Rough figures, taken from calculations and perturbed at random

θ-Al2O3 (C2/m, #12), Si-vacancy pair (Si_Al–V_Al)
functional: approximate HSE06
remark: the host may rearrange around Si_Al–v_Al(-1)
binding energy Eb (Si_Al^+ + V_Al^2- → (Si_Al–V_Al)^-, energy cost of separating the pair): 1.05 eV

rutile O2Sn (P4_2/mnm, #136), Ta-vacancy pair (Ta_Sn–V_Sn)
functional: approximate HSE06
remark: Ta_Sn–v_Sn(+2) can rearrange into a lower defect; the host may rearrange around Ta_Sn–v_Sn(+2); a lower state of Ta_Sn–v_Sn(+2) may be missing; Ta_Sn–v_Sn can rearrange into a lower defect; v_Sn(0) can rearrange into a lower defect; the host may rearrange around v_Sn(0); v_Sn can rearrange into a lower defect
binding energy Eb (Fermi energy at the valence band edge, energy cost of separating the pair): 2.76 eV

4H-CSi (P6_3mc, #186), P-N pair (P_Si–N_i)
functional: approximate HSE06
remark: N_i can rearrange into a lower defect
binding energy Eb (P_Si^+ + N_i^- → (P_Si–N_i)^0, energy cost of separating the pair): 1.29 eV

rhombohedral perovskite AlLaO3, N-vacancy pair (N_O–V_Al)
functional: approximate HSE06
remark: N_O–v_Al(+5) may not be converged; the host may rearrange around N_O–v_Al(+4)
E(5+/4+) - E_VBM: 1.18 eV

HfO4Zr (Pc, #7), Ti-Y pair (Ti_Hf–Y_Zr), an ordered alloy
functional: approximate HSE06
E_CBM - E(0/−): 5.07 eV

wurtzite AlN (P63mc), Ga on Al's site next to interstitial N
functional: approximate HSE06
E(2+/+) - E_VBM: 0.6 eV

GaInO4Zn (P2/m, #10), Sn-F pair (Sn_Ga–F_i), an ordered alloy
functional: approximate HSE06
remark: F_i can rearrange into a lower defect
binding energy Eb (Sn_Ga^+ + F_i^0 → (Sn_Ga–F_i)^+, energy cost of separating the pair): 0.63 eV

C-type O3Y2, H-O pair (H_i–O_i)
functional: approximate HSE06
binding energy Eb (H_i^+ + O_i^0 → (H_i–O_i)^+, energy cost of separating the pair): 0.06 eV